Moreover, ScAl2CoO6 has an ML-estimated highest phonon frequency of 759 cm⁻¹.
Here, Mn₂Ru₂O₁₁ (R-3m, rhombohedral) has an ML-estimated highest Raman-active frequency of 983 cm-1.
ML-estimated highest zone-centre phonon frequency of Ba₃GeF₂ is 26.8 meV at RT.
LiSe₂Cl is associated with an ML-estimated highest optical phonon frequency of 360 cm⁻¹.
Na₁₀Fe₂Sb₄S₁₃    ML-estimated highest optical phonon frequency    382 cm⁻¹
Update: K₄LiMn₂BrF₁₄ ML-estimated highest phonon frequency is 625 cm-1.
The ML-estimated highest Γ-point phonon frequency of Nb₃.₈₃Ge₀.₁₇ is 257 cm⁻¹.
Keep in mind that the ML-estimated highest optical mode frequency of Ba₃PO₄F₃ is 1034 cm⁻¹.